# A fitted model's guesses for materials that may not exist (not simulated directly)

Within ML-r2SCAN+rVV10, a (0001)-oriented surface of rhombohedral KZn3Ta2Nb2O12 (R-3m) is found to have a surface energy σ of 0.9 J m⁻². Within ML-r2SCAN meta-GGA, a (0 1 0)-oriented surface of monoclinic La3NiSi3 (C2/m) is found to have a surface energy σ of 1.1 J m⁻². Within ML-r2SCAN+rVV10 and HSE06, rhombohedral Y2(Se3H2O6)3·6H2O (R32) is found to have an ion-clamped dielectric constant of 2.8. Within ML-r2SCAN+rVV10, orthorhombic BaSrAg4S4 (Pmmm) is found to have a bulk modulus K of 59 GPa. Within ML-r2SCAN+U, the (112) surface of Na5PuCr2S3O18 (P-4) (from the bulk band edges) is found to have an IP of 5.2 eV. Within ML-r2SCAN meta-GGA, orthorhombic Ca3Bi4P4 (Immm) is found to have a Drude plasma frequency of 3.9 eV. a cubic MgAl2O4 (100)/cubic Cu3NbSe4 (110) junction was studied in ML-r2SCAN+rVV10 with HSE06 band edges, where its VBO (film relative to the substrate) equals -3.1 eV. tetragonal Be2SiGeAs4 (I-4) was studied in ML-r2SCAN meta-GGA, where its electronic contribution to the dielectric constant from r2SCAN equals 11. the In0.9375Al0.0625As0.75Sb0.25/GaSb heterojunction (substrate: InP(001)) was studied in ML-HSE06 + SOC (remark: this method failed a lab check), where its CBO (second layer relative to the first layer) equals 0.9 eV. monoclinic AlCrInPS6 (C2/c) was studied in ML-r2SCAN+rVV10 (remark: without LO-TO splitting), where its highest-frequency Γ mode without LO–TO splitting equals 536 1/cm. Within ML-r2SCAN+rVV10, Au(001) on ZrC(110) (rock salt structure) (remark: this method failed a lab check) is found to have a work of interfacial separation per unit area of 3.0 J m⁻². cubic MgS (100)/orthorhombic SiB3 (010) was studied in ML-r2SCAN+rVV10 (remark: this method failed a lab check), where its interface separation energy equals 0.9 J m⁻². Within ML-r2SCAN meta-GGA, a film of crystalline Pd3TiC4 on Al2O3 (remark: a learned potential made the glass) is found to have a W_sep (unrelaxed) of 1.5 J m⁻². Within ML-r2SCAN+rVV10, rhombohedral AlSbO3 (R3m) (remark: without LO-TO splitting) is found to have a highest-frequency Γ mode without LO–TO splitting of 764 1/cm. the AlxGa1−xAs (x = 0.25)/GaAs1−xPx (x = 0.625) heterojunction (substrate: GaAs(001)) was studied in ML-HSE06 + SOC (remark: this method failed a lab check), where its CBO (second layer relative to the first layer) equals 0.0 eV. Within ML-r2SCAN meta-GGA, a (0001)-oriented surface of rhombohedral Nb6Tc7Cd (R-3) is found to have a vacuum work function of 4.2 eV. glassy Ca27.7Si10.5P3.8O58.1 was studied in ML-r2SCAN+rVV10 (remark: a learned potential made the glass), where its formation energy equals -3.2 eV atom⁻¹. Nb(110) on RuO2(110) (rutile structure) was studied in ML-r2SCAN+rVV10 (remark: this method failed a lab check), where its work of interfacial separation per unit area equals 4.9 J m⁻². triclinic C14H15ClN2O2S (P-1) was studied in ML-r2SCAN+rVV10, where its effective mass of electrons equals 7 mₑ. Within ML-r2SCAN+rVV10, orthorhombic PbZrO3 (011)/orthorhombic PtGeSe (010) (remark: this method failed a lab check) is found to have an interface separation energy of 0.6 J m⁻². Y23Ir20 (P-1) was studied in ML-r2SCAN meta-GGA, where its Drude plasma frequency equals 2.5 eV. ZnTl2SnSb4 (I-42m) was studied in ML-r2SCAN+rVV10, quasi-harmonic to first order, where its mean linear thermal expansion coefficient at 300 K from r2SCAN equals 7 10⁻⁶/K. Within ML-r2SCAN meta-GGA, triclinic C8H24La2O20P4 (P-1) is found to have a bulk modulus K of 32 GPa. Within ML-r2SCAN with HSE06's shift, glassy Ge17.8Zr6.5Ta5.5Hf2.6O67.6 (remark: a learned potential made the glass; this method failed a lab check) is found to have an estimated E_Tauc of 5.1 eV.